Estimates for ideal, clean interfaces

Compound & Theory & Remark & Work of separation [J/m²] \\
\hline
F-43m ZnS(110) grown on P2/c YTaO4(010) & ML-estimated r2SCAN+rVV10 & - & 0.57 \\
Cmcm SrSn(010) grown on I4/m Ti5Se4(110) & ML-estimated r2SCAN+rVV10 & - & 0.77 \\
C2/c LaNbO4(110) grown on P-3m1 CaZn2P2(0001) & ML-estimated r2SCAN+rVV10 & - & 0.84 \\
Cmcm ZrGe2(010) grown on R-3m YOF(0001) & ML-estimated r2SCAN+rVV10 & this method failed a lab check: work of separation & 0.62 \\
P63/mmc Ti2GaN(0001) grown on P6/mmm YGa2(10-11) & ML-estimated r2SCAN+rVV10 & - & 3.36 \\
P63/mmc NbSe2(0001) on P63/mcm Sc5Ge3(0001) & ML-estimated r2SCAN+rVV10 & - & 2.23 \\
P4/nmm AgLaOS(001) on F-43m CuI(110) & ML-estimated r2SCAN+rVV10 & - & 0.78 \\
P63/mmc Cd(10-11) grown on P-3m1 Sb2Te(0001) & ML-estimated r2SCAN+rVV10 & - & 0.62 \\